ML estimates for materials that may not exist.

| Compound | Symmetry | System | Functional | Remark | Result |
|---|---|---|---|---|---|
| monoclinic Ti5C8 | C2/m | neutral C monovacancy (V_C), under carbon-rich conditions | ML-r²SCAN | - | formation energy -0.12 eV |
| amorphous Zr59Ti30La11 oxide | - | - | ML-r2SCAN with HSE06's shift | a learned potential made the glass; this method failed a lab check | estimated optical band gap (Tauc) 4.43 eV |